Source of all values: a machine-learned model estimating the named method's output, not calculations or measurements. Some random noise has been added.

For the nearest-neighbour configuration of Ti on the Te sublattice and an adsorbed Mn atom in 1L MoTe₂, estimated HSE06 gives the pair binding energy (neutral charge states, negative if unbound) as 1.96 eV.
When Ga on Si's site next to interstitial F in zinc-blende SiGe (F-43m, an ordered alloy) is treated with estimated HSE06, the complex binding energy (positive if bound) for neutral defects is about 0.64 eV.
In estimated HSE06, the interstitial trapping energy (energy before capture minus energy after, neutral charge states throughout) associated with α-germanium containing one Hf atom in an interstitial position attached to a vacant site bordered by two Se in substitutional positions is 2.5 eV.
The short answer is that the estimated HSE06 E_b for neutral pair from neutral constituents (> 0 is attractive) for a vacancy of Al next to interstitial Mn in zinc-blende AlAs (F-43m) is about 4.4 eV.
The estimated r2SCAN result for the interfacial segregation energy of an interstitial Ru atom at an interface site in the Sc₃Si₅/Ge(001) stack (remark: an idealized interface) is -3.3 eV.
The E_bind (neutral defects, energy cost of separating the pair) for Mg on Si's site next to interstitial Cu in ZrSiO4 (I41/amd), according to estimated HSE06, is about 5.8 eV.
The estimated r2SCAN prediction for the segregation energy (energy change on moving the dopant from inside the semiconductor to its most stable interface site) of Sb on the Si sublattice at the interface between YSe and Si(001) (remark: an idealized interface) is -0.8 eV.
Evaluating the separation energy per unit area (after relaxation, impurity kept on the side that minimizes the energy) for a film of NiAl(110) on B-terminated ZrB₂(0001) with 9.2 atoms of S per square nanometre at the interface (remark: not checked against measurements) with estimated r2SCAN gives 0.5 J/m2.
The estimated HSE06 number for the incremental interstitial binding energy of the W_i defect attached to a cluster of four B substituted next to a vacancy in diamond cubic Si (Fd-3m) (remark: all defects neutral) is 3.8 eV.
The value we adopt for the estimated HSE06 interstitial trapping energy of diamond cubic silicon (Fd-3m) containing interstitial Ta attached to the Zn3V complex (remark: all defects neutral) is 2.39 eV.
Turning to the Ag_i-Na_Ga associate in InGaZnO4 (P2/m, no. 10, an ordered alloy), the estimated HSE06 E_bind (positive = bound) for neutral pair from neutral constituents amounts to 3.8 eV.
If you need the film-substrate work of separation (including relaxation, with the impurity remaining on the surface where it is more stable) for the W(110)/Pd₂Si(0001) boundary decorated with Al at an areal density of 6.9 nm^-2 (remark: not checked against measurements), estimated r2SCAN gives 3.8 J/m2.
System: a defect pair of Br substituting for O and an interstitial Cr atom in rhombohedral AlLaO3; functional: estimated HSE06; binding energy for neutral pair from neutral constituents (energy released on pairing): about -0.33 eV.
Turning to Ir(111)/CaSnO₃(001) with 5.6e14 B atoms per square centimetre between film and substrate (remark: not checked against measurements), the estimated r2SCAN interfacial work of separation (both surfaces relaxed, impurity retained by the one that binds it more strongly) amounts to 2.2 J/m2.
Note on the interface between Zn(0001) and LaScO₃(100) containing H impurities at 1.1e15 cm⁻² (remark: not checked against measurements): work of separation (relaxed, with the impurity staying on whichever surface gives the lower energy) with estimated r2SCAN is 0.61 J/m2.
